Neural-network predictions (not simulated directly).

When InAs(110) contacted by VP is calculated with ML-DFT-r2SCAN, the specific interface energy γ$_{i}$ is 1.48 J m-2.
We ran ML-DFT-r2SCAN on AlP(110) contacted by CrB and found that its specific interface energy γ$_{i}$ is 2.21 J m-2.